Estimates, from a fitted model

For each compound: ML-estimated band gap [eV]; ML-estimated formation enthalpy [eV/atom]
RhO1.84Gd0.16 = 1.07, -1.4
Ca2S1.95Mo0.05O9 = 5.51, -2.3
Ba3 O8 S8 Se4 V2 = 1.83, -1.5
Bi2 Cr1 S4 = 0.62, -0.50
CsNd0.7Y0.3ZnSe3 = 2.42, -1.6
NdSi66 = 0.84, -0.03
Lu0.9Yb0.1VO4 = 3.80, -3.1
Bi2 Cl2 Mo1 O11 = 3.45, -0.74
Na2 Sb8 Zn11 = 0.32, -0.19
Mg2SeS = 4.67, -1.6
Bi1 Li2 Rb1 Te3 = 0.88, -0.8
O6 W1 = 3.20, -1.1
Eu3 O6 Ru1 = 1.67, -2.8
Ag1 Cs1 Fe3 Na9 S10 = 1.58, -1.1
La2Ge1.8Si0.2Se7 = 1.69, -1.3
Ge0.15Mo0.85O2 (I41/amd) = 1.27, -2.0